Output of a DFT surrogate for possibly hypothetical materials

Task: estimate the ML-r2SCAN+rVV10 result for orthorhombic La4PTe3 [No. 65].
Answer: predicted band gap with spin-orbit coupling 0.0 eV

Q: What does ML-r2SCAN + spin-orbit coupling give for monoclinic RbPb2P5O15 [No. 7]?
A: The conduction spin splitting is 42 meV.

Task: estimate the ML-r2SCAN+rVV10 result for orthorhombic Ba2MnGaSe5 [No. 36].
Answer: spin polarisation of current 98 %

Q: What does ML-r2SCAN give for trigonal Sr11In8SnPd6 [No. 164]?
A: The longitudinal sound speed is 3.3 km/s.